Machine-learning estimates for possibly hypothetical materials:

At the ML-DFT (r2SCAN) level, orthorhombic CaLaPO4F2 (space group #37) (remark: without LO-TO splitting) shows a highest zone-center phonon of 1083 cm-1.

According to ML-DFT (r2SCAN), orthorhombic BaSe2O6 (space group #69) (remark: without LO-TO splitting) has a highest zone-center phonon of 903 cm-1.

According to ML-r²SCAN+rVV10, Y3ScAlSi3Se8 (space group C2/m) (remark: without LO-TO splitting) has a highest zone-center phonon of 440 cm-1.

At the ML-DFT (r2SCAN) level, trigonal BiCdSbO6 (space group #163) (remark: without LO-TO splitting) shows a highest zone-center phonon of 636 cm-1.

According to ML-DFT (r2SCAN), monoclinic Bi3SbTe6 (space group #11) (remark: without LO-TO splitting) has a highest zone-center phonon of 161 cm-1.

According to ML-r²SCANh, orthorhombic ordered Ba0.5Ca0.5S (space group #62) (remark: without LO-TO splitting) has a highest zone-center phonon of 317 cm-1.

At the ML-DFT (r2SCAN) level, hexagonal ordered Mg0.75Cd0.25Sc2Ge2 (space group #174) (remark: without LO-TO splitting) shows a highest zone-center phonon of 300 cm-1.

At the ML-r²SCAN+rVV10 level, rhombohedral HoCsS2 (space group #166) (remark: without LO-TO splitting) shows a highest zone-center phonon of 280 cm-1.

According to ML-r²SCAN+rVV10, orthorhombic MgBa2As2 (space group #36) (remark: without LO-TO splitting) has a highest zone-center phonon of 249 cm-1.

At the ML-DFT (r2SCAN) level, monoclinic Ca3NiF8 (space group #8) (remark: without LO-TO splitting) shows a highest zone-center phonon of 492 cm-1.

According to ML-DFT (r2SCAN), monoclinic Cu3Sr2S4BrF (space group #4) (remark: without LO-TO splitting) has a highest zone-center phonon of 402 cm-1.

At the ML-r²SCAN+rVV10 level, monoclinic Sn2Cu2In3SbSe9 (space group #8) (remark: without LO-TO splitting) shows a highest zone-center phonon of 220 cm-1.